This document contains no calculations or measurements, only machine-learned estimates of what each named method would give. Some random noise has been added.

Note on a film of Ir(001) on ReO3(110) (rhenium trioxide structure) with C impurities at 8.4e14 cm⁻² at the interface (remark: not checked against measurements): impurity-modified work of separation with ML-predicted r2SCAN is 0.95 J/m².
If ML-predicted r2SCAN is used for Au(111) on tungsten carbide-type MoC(10-10) with N at an areal density of 13.3 nm^-2 where the two meet (remark: not checked against measurements), the resulting interfacial work of separation (both surfaces relaxed, impurity retained by the one that binds it more strongly) is 0.1 J/m2.
Modelling substitutional C on the Ge site and the Zr_Ge substitutional defect on neighbouring sites in germanium with ML-predicted HSE06, one finds that the binding energy (energy released when two neutral defects form a neutral pair) is 1.4 eV.
This section concerns In(101) on N-ended ε-Fe2N-type Ta2N(-12-11) with F at 2/3 monolayer coverage where the two meet (remark: this method has passed no lab check, and failed one on pairs that react), whose relaxed interfacial work of separation in ML-predicted r2SCAN+rVV10 is about 0.6 J/m2.
With exchange and correlation described by ML-predicted HSE06, the pair binding strength (energy by which the neutral pair lies below its separate neutral constituents) for SiGe (F-43m) containing an interstitial Zr atom and Co on the Si sublattice as nearest neighbours is 2.44 eV.
In the case of CuAu(101) deposited over 1.2e15 atoms/cm² of F on Ru-ended caesium chloride-type RuSi(111) (remark: not checked against measurements), the relaxed work of separation (cost per unit area of detaching the film, with the impurity on the more favourable face) from ML-predicted r2SCAN is 0.5 J/m².
ML-predicted r2SCAN+rVV10 predicts the relaxed work of separation (cost per unit area of detaching the film, with the impurity on the more favourable face) for In(101) bonded to Si2N2O(010) (sinoite structure) with a sheet density of 1.2e15 C atoms per cm² in between (remark: this method failed its lab check) to be 1.4 J/m2.
Entry for one Cd atom in place of a host Si atom immediately neighbouring the Ru_Si substitutional defect in silicon: ML-predicted HSE06 complex binding energy (sum of the two neutral formation energies minus that of the neutral pair) = 0.39 eV.
For the Al_Si substitutional defect located at the Si(001)/TaSn2 boundary (remark: an idealized interface), the interfacial segregation energy (energy at the preferred interface site, taking the semiconductor interior as zero) at the ML-predicted r2SCAN level of theory is -1.29 eV.
For the Na_i defect and Pt at a site normally held by Si on neighbouring sites in Si (Fd-3m), we find the ML-predicted HSE06 neutral binding energy (referenced to the two isolated neutral defects, positive if pairing is favoured) to be 1.4 eV.
ML-predicted HSE06 | a single Zr interstitial added to a vacancy with one P on neighbouring lattice sites in Ge (Fd-3m) (remark: all defects neutral) | interstitial-to-cluster binding energy | about 3.06 eV
We report the ML-predicted HSE06 neutral complex binding energy for monolayer MoTe2 with In on the Te sublattice sitting right next to the Cd-on-Te substitution as 1.30 eV.
The ML-predicted r2SCAN+rVV10 value of the relaxed work of adhesion for a film of Bi(0001) on CoSi2(110) (fluorite structure) with 5.9 atoms/nm² of S at the interface (remark: this method has passed no lab check, and failed one on pairs that react) is 0.4 J/m2.
For the CuZn(110)/Zr-ended Zr2SnC(0001) (211 MAX structure) interface after the addition of 3.1e14 atoms/cm² of B (remark: not checked against measurements), ML-predicted r2SCAN gives the relaxed film-substrate work of separation as about 3.7 J/m2.
Checked the ML-predicted r2SCAN interfacial segregation energy (energy at the preferred interface site, taking the semiconductor interior as zero) for one Mn atom in an interstitial position at the buried interface of amorphous HfO2-covered Si3Ge(001) (remark: an idealized interface; a learned potential made the glass) and got about 0.04 eV.
What does ML-predicted r2SCAN+rVV10 give for the work of separation (relaxed, with the impurity staying on whichever surface gives the lower energy) of the TiN(001)/Ti-ended aluminium diboride-type TiB2(0001) boundary decorated with a sheet density of 9.5e14 C atoms per cm² (remark: this method has passed no lab check, and failed one on pairs that react)? 2.2 J/m².
For reference, the ML-predicted r2SCAN energy of segregation (dopant at the optimal interface site minus dopant in the semiconductor) for the Os/Ge(111) heterointerface hosting substitutional Sn (remark: an idealized interface) is -0.2 eV.
Going by ML-predicted HSE06, the pair binding energy (energy of the isolated neutral defects minus that of the neutral pair) for a single W interstitial paired with one Pt atom in an interstitial position at nearest-neighbour distance in silicon should be 1.35 eV.
